Machine-learning estimates, not calculations

tetragonal Ba2CaWO6(110) with a tetragonal CrO2(110) overlayer
functional: ML-r2SCAN+rVV10
remark: this method failed a lab check: work of separation
interfacial work of separation: 1.81 J/m^2

orthorhombic AgCuS(110) with a tetragonal Nb4O5(100) overlayer
functional: ML-r2SCAN+rVV10
remark: this method failed a lab check: work of separation
interfacial work of separation: 1.98 J/m^2

P6422 TaSi2(10-11) on P6/mmm ZrB2(10-11)
functional: ML-r2SCAN+rVV10
interfacial work of separation: 3.21 J/m^2

hexagonal LiO(10-12) with a hexagonal Ti2GaC(0001) overlayer
functional: ML-r2SCAN+rVV10
remark: this method failed a lab check: work of separation
interfacial work of separation: 9.1 J/m^2